Estimates, from a fitted model

# ML-estimated heat conductivity [W/(m K)]; ML-estimated Debye temperature [K]; ML-estimated volume per atom [Å^3]
Cu3VS3.8Se0.2, 3.77 304 19.5
Ba2RuS3.68Te0.32, 0.85 224 26
Na2Yb2IrO6 (sodium ytterbium iridium oxide), 3.35 335 12.6
CsNaI2 (cesium sodium iodide) (I4/mcm), 0.60 121 43
Ba4Al2Ir2O11 (barium aluminum iridium oxide), 2.88 375 13.3
Cu3VS3.72Se0.28, 3.50 305 19.5
Ba3InSb3 (barium indium antimonide), 0.77 173 38
CrGeSe3, 2.78 233 22
Rb2TiHF7, 1.05 231 15.8
Yb3Au5O12 (ytterbium gold oxide), 3.79 287 12.7
TlTcBrCl4, 0.62 139 28
YbLi2YF8 (ytterbium lithium yttrium fluoride), 2.94 402 11.9
CF2, 3.53 173 13.9
Pb0.7Tb0.3O1.968 (lead terbium oxide), 3.78 305 13.6
Ho2S5O13, 1.93 267 15.0
Zn0.99W0.01S (zinc tungsten sulfide), 16.6 337 19.8
Na0.9Tl0.1S2 (sodium thallium sulfide), 0.92 236 24
YSmGe2O7, 2.82 429 13.4
Ca7MnF16 (calcium manganese fluoride), 3.64 482 13.4
Na3SbGa3, 1.21 231 25
Fe5.94Co0.06Se2O15, 5.1 448 11.9
Cd0.4Zn0.6Se (cadmium zinc selenide), 3.10 227 25
Al2AgTe4 (aluminum silver telluride), 1.35 186 30
LiRu(SO4)2, 3.40 396 11.8
BaH2S2, 2.27 203 21
Ga2Br3 (gallium bromide), 1.32 139 31
KYZr2O6 (potassium yttrium zirconium oxide), 3.03 557 13.7
Be3As2 (beryllium arsenide), 16.2 495 14.3
HgH10N6O2, 1.45 252 9.1
Ca0.26Sr0.74F2 (calcium strontium fluoride), 3.64 399 15.4
Yb3(SiPd3)2, 15.5 219 17.0
K2Zn8Sn3As10 (potassium zinc tin arsenide), 1.26 242 23